Properties predicted by machine learning for materials that may not exist:

ML-HSE06 run on Sn2SiO6 (I2_13) finished: high-frequency dielectric constant ε∞ = 2.7
ML-r2SCAN+rVV10 run on glassy Al–As–S (33 at.% Al, 16 at.% As and 51 at.% S) (remark: a learned potential made the glass) finished: formation energy = -0.9 eV per atom
ML-HSE06 run on ZrMn4Se8 (P6_3/mmc) finished: predicted band gap = 0.0 eV
ML-r2SCAN+rVV10 run on glassy Ge–As–Te (30 at.% Ge, 23 at.% As and 47 at.% Te) (remark: a learned potential made the glass) finished: mass density = 5.3 g/cm3